Estimates, from a fitted model

# ML-estimated formation enthalpy per atom [eV/atom]; ML-estimated linear expansion coefficient [10⁻⁶ K⁻¹]; ML-estimated bulk modulus [GPa]; ML-estimated Debye temperature [K]
Cu<sub>3</sub>TcI<sub>6</sub>Cl<sub>4</sub> -0.47, 24.9, 17, 140
SbTeBr -0.33, 24.4, 23, 150
Zn<sub>3</sub>SeCl<sub>10</sub> -1.0, 26.0, 14, 180
Ni2HfAu -0.54, 11.1, 180, 280
intermetallic TiRh<sub>2</sub>Sn -0.78, 11.0, 190, 340
SiS<sub>0.94</sub>O<sub>0.06</sub> -0.59, 8.9, 29, 340
SiNiSb<sub>2</sub> -0.21, 11.4, 90, 290
RbAlBr<sub>4</sub> (rubidium aluminum bromide) -1.7, 34.6, 10, 120
Mn(SF<sub>3</sub>)<sub>2</sub> -2.0, 23.4, 19, 220
Ta<sub>0.99</sub>P<sub>0.01</sub>N<sub>1.06</sub> -1.2, 5.5, 330, 490
BaGdMn<sub>3</sub>GaO<sub>7</sub> -2.6, 10.6, 120, 390
cesium tellurate -1.7, 28.3, 23, 170
Cl<sub>3</sub>N [Pm-3m] 0.12, 36.5, 6.9, 160
AsF3 -2.2, 36.2, 9, 190
Na2PbCr2O8 -1.8, 20.5, 48, 300
CaB<sub>2</sub>Br<sub>2</sub>Cl<sub>6</sub> -1.5, 29.1, 12, 160